Estimates, from a fitted model

For each compound: ML-estimated P-wave velocity [km s⁻¹]; ML-estimated bulk modulus [GPa]; ML-estimated melting point [K]
Mg2Si0.392B0.098Sn0.5Bi0.01: 5.8 48.9 1100
Ta0.94Nb0.06: 4.23 200 3100
Ba5 O13 Pb1 Sc4: 5.5 111 1900
Ba2ZnP2: 3.99 42.6 1500
Ba1 O9 Sb2 Sr3 [P-3m1, no. 164]: 5.3 98 2100
As1 Co1 Ti1: 6.3 170 1800
ScGa6Co6 [Immm]: 5.7 158 1400
ZrMnMo: 5.4 169 1900
ordered Sr0.5Ca0.5GeO3 [C2/c, no. 15]: 5.8 92 1700
P1 Rh1 Zr1: 6.4 197 2200
K0.03Li0.97F: 7.1 65 1100
Sr0.01Mg1.99Sn0.6Bi0.01Si0.39: 5.7 46.5 1200
Ba0.42Sn2.76Ni4Sb9.24 [Im-3, no. 204]: 4.21 79 1000
In4 O3: 4.09 65 1100
Ag1 Cd6 Mg3 Se11 Tb1: 3.66 49.4 1300
Br2 Eu1 [P2_1/c, no. 14]: 2.89 28.0 1000